At the ML-r2SCAN+rVV10 with HSE06 band edges level, a film of cubic HfC (100) on cubic GaP (110) (remark: this method failed a lab check) shows an electron barrier of 1.2 eV.

According to ML-DD-RSH-CAM, interstitial H in CdSbP in C2 (remark: further charges may be stable) has a transition level above valence band (+1/0) of 0.7 eV.